| crystal | symmetry | case | method | remark | result |
|---|---|---|---|---|---|
| Mg10Mn2Ag | No. 63 | - | ML-DFT-r2SCAN | - | predicted energy gap 0.00 eV |
| Sr8In7CuSi7Sn | No. 83 | - | ML-DFT-HSE06 | - | predicted energy gap 0.00 eV |
| amorphous Hf67Co30Si3 oxide | - | - | ML-r2SCAN with HSE06's shift | a learned potential made the glass; this method failed a lab check | predicted Eg (Tauc) 4.33 eV |
| CrNi13Zn2 | I4/mmm | - | ML-DFT-r2SCAN | - | plasma frequency 3.63 eV |
| a-Sr0.9Al0.1O1.05–3C-SiC interface | - | - | ML-r2SCAN with hybrid band edges | a learned potential made the glass; this method failed a lab check | conduction band offset (barrier for electrons) 2.05 eV |
| NiVGe | No. 62 | - | ML-DFT-r2SCAN | - | plasma frequency 1.22 eV |
| PtCaSe3 | No. 161 | (11-20) face | ML-DFT-r2SCAN | - | ionization potential (IP) 5.40 eV |
| Pd2BaO3 | No. 78 | - | ML-DFT-HSE06 | - | high-frequency dielectric constant ε∞ 5.73 |
| Nb2MgSr3O9 | No. 164 | W_Nb center | ML-DFT-HSE06 | further charges may be stable | (0/-) charge transition level above the VBM 4.11 eV |
| Ag | - | isolated As solute atom | ML-DFT-r2SCAN | - | heat of solution with respect to the pure elemental solute 0.39 eV |
| CaSeMgP2 | No. 85 | at 300 K | ML-r2SCAN+rVV10 | - | phonon thermal conductivity of the isotopically pure crystal 2.79 W m⁻¹ K⁻¹ |
| Pt in the Ti matrix (T = 850 K) | - | - | ML-DFT-r2SCAN | - | free energy of grain boundary segregation -0.42 eV |
| Zn2FeEu3 | No. 123 | - | ML-DFT-r2SCAN | - | incompressibility 36.0 GPa |
| Ba2SiS4 | P21/m | neutral Si vacancy, Si-rich | ML-r2SCAN+rVV10 | - | formation enthalpy 4.94 eV |
| HfSe3 (001) (P21/m) on a CdSe (110) (F-43m) substrate | - | - | ML-r2SCAN+rVV10 | this method failed a lab check | work of separation (WoS) 0.24 J m⁻² |
| a-SiO2 covered by crystalline CrZrN2 | - | - | ML-DFT-r2SCAN | a learned potential made the glass | work of separation with slabs frozen at the interface geometry 1.23 J m⁻² |
| Sc7Mg48YLi8O64 | No. 139 | (301) face, from the bulk band edges | ML-DFT-HSE06 | - | ionization potential (IP) 6.02 eV |
| NiSrF6 | No. 166 | Li_Sr center, in the growth that favours it most | ML-r2SCAN with HSE06 band edges | further charges may be stable | formation energy for EF in the middle of the band gap 2.43 eV |
| RhZrSi | No. 62 | (013) face | ML-DFT-r2SCAN | - | E_surf 2.24 J m⁻² |
| Zr24In15Pd5Au4 | P-1 | - | ML-DFT-r2SCAN | - | predicted energy gap 0.00 eV |
| Ima2 Sr2In2O5(100) on Fd-3m Ge(100) | - | - | ML-r2SCAN+rVV10 with HSE06 band edges | - | valence band offset Ev(Sr2In2O5) − Ev(Ge) -1.42 eV |
| SnIn2Te | No. 122 | (001) face, from the bulk band edges | ML-r2SCAN+rVV10 | - | ionization potential (IP) 4.48 eV |
| Eu3ReBaO9 | No. 188 | Mo_Re center | ML-DFT-HSE06 | further charges may be stable | (+/0) charge transition level above the VBM 0.71 eV |
| Pt | - | isolated Zr solute atom | ML-DFT-r2SCAN | - | heat of solution with respect to the pure elemental solute -4.37 eV |